Surrogate-model predictions

ML-predicted r2SCAN predicts that diffusing Ag interstitials carrying total charge 0 in HfO2 [P21/c] (monoclinic) has a migration enthalpy of 2.1 eV.